Machine-learning estimates, not calculations

a Mo(110)/YFeO3(100) stack was studied in ML-predicted r2SCAN+rVV10 (remark: this method failed a lab check: work of separation), where its work of separation equals 2.63 J/m². Within ML-predicted r2SCAN+rVV10, an YB2(10-10)/LaScO3(100) stack (remark: this method failed a lab check: work of separation) is found to have a work of separation of 2.35 J/m². P42/mnm MoO2(001) on P-31m CdAs2O6(10-10) was studied in ML-predicted r2SCAN+rVV10 (remark: this method failed a lab check: work of separation), where its work of separation equals 3.05 J/m². Within ML-predicted r2SCAN+rVV10, Fm-3m Ag(100) on I-42d CdSiAs2(110) (remark: this method failed a lab check: work of separation) is found to have a work of separation of 1.26 J/m². a Ti(0001)/NbIr3(100) stack was studied in ML-predicted r2SCAN+rVV10, where its work of separation equals 6.68 J/m². Within ML-predicted r2SCAN+rVV10, a TaB2(0001)/PdSi(101) stack is found to have a work of separation of 4.04 J/m². Within ML-predicted r2SCAN+rVV10, a WC(10-10)/Ag2BaSnSe4(010) stack (remark: this method failed a lab check: work of separation) is found to have a work of separation of 0.93 J/m². Within ML-predicted r2SCAN+rVV10, a Na(100)/Pd(111) stack is found to have a work of separation of 1.9 J/m². Within ML-predicted r2SCAN+rVV10, a NaCl(100)/tetragonal GeO2(100) stack is found to have a work of separation of 0.2 J/m². Within ML-predicted r2SCAN+rVV10, a K2PdCl6(111)/hexagonal MoS2(0001) stack is found to have a work of separation of 0.24 J/m². Within ML-predicted r2SCAN+rVV10, a LaNi2(111)/Yb(100) stack is found to have a work of separation of 1.74 J/m². Within ML-predicted r2SCAN+rVV10, a Ni2In3(10-10)/hexagonal Co(10-10) stack is found to have a work of separation of 2.86 J/m². Be(0001) on NbC(110) was studied in ML-predicted r2SCAN+rVV10 (remark: this method has passed no lab check, and failed one on pairs that react), where its work of separation equals 3.77 J/m². TiN(001) on B-ended ReB2(0001) was studied in ML-predicted r2SCAN+rVV10 (remark: this method has passed no lab check, and failed one on pairs that react), where its work of separation equals 1.91 J/m². Within ML-predicted r2SCAN+rVV10, a WSi2(001)/HfO2(010) [Pbca] stack (remark: this method failed a lab check: work of separation) is found to have a work of separation of 2.11 J/m². Within ML-predicted r2SCAN+rVV10, a Ti3SiC2(0001)/Li2S(111) stack (remark: this method failed a lab check: work of separation) is found to have a work of separation of 0.97 J/m². Within ML-predicted r2SCAN+rVV10, Pnma Co2Si(100) on P6/mmm La10Si8O3(10-10) is found to have a work of separation of 3.77 J/m². Within ML-predicted r2SCAN+rVV10, a MoO3(100)/MgGeO3(110) stack is found to have a work of separation of 0.32 J/m². Within ML-predicted r2SCAN+rVV10, a BeO2H2(001)/RuSi(110) stack is found to have a work of separation of 0.42 J/m². Within ML-predicted r2SCAN+rVV10, a fcc Co(110)/V8N(110) stack is found to have a work of separation of 5.06 J/m². an Ag(110)/SrZnF4(101) stack was studied in ML-predicted r2SCAN+rVV10 (remark: this method failed a lab check: work of separation), where its work of separation equals 0.64 J/m². a NiSi(111)/ZrTe(10-11) stack was studied in ML-predicted r2SCAN+rVV10, where its work of separation equals 2.92 J/m². a Zn2PN3(100)/Sr2Sn(100) stack was studied in ML-predicted r2SCAN+rVV10, where its work of separation equals 1.44 J/m². a NbRu(101)/SrSn(010) stack was studied in ML-predicted r2SCAN+rVV10, where its work of separation equals 1.97 J/m². Be(0001) on Mg-ended MgB2(0001) was studied in ML-predicted r2SCAN+rVV10 (remark: this method has passed no lab check, and failed one on pairs that react), where its work of separation equals 2.41 J/m². a LaGaO3(001)/NaCl(110) stack was studied in ML-predicted r2SCAN+rVV10, where its work of separation equals 0.75 J/m². Within ML-predicted r2SCAN+rVV10, a Pt(110)/YCrO3(001) stack (remark: this method failed a lab check: work of separation) is found to have a work of separation of 2.23 J/m². W(110) on ZrSi(111) was studied in ML-predicted r2SCAN+rVV10 (remark: this method has passed no lab check, and failed one on pairs that react), where its work of separation equals 4.31 J/m². a Co2Si(001)/RuAl(100) stack was studied in ML-predicted r2SCAN+rVV10, where its work of separation equals 5 J/m². a RuAl(111)/SrTl(110) stack was studied in ML-predicted r2SCAN+rVV10, where its work of separation equals 2.64 J/m². P-1 In4Sn3O12(001) on P-3m1 BaMg2Sb2(0001) was studied in ML-predicted r2SCAN+rVV10, where its work of separation equals 2 J/m². Within ML-predicted r2SCAN+rVV10, a Ru7B3(0001)/Sb2Te2Se(0001) stack (remark: this method failed a lab check: work of separation) is found to have a work of separation of 2.26 J/m².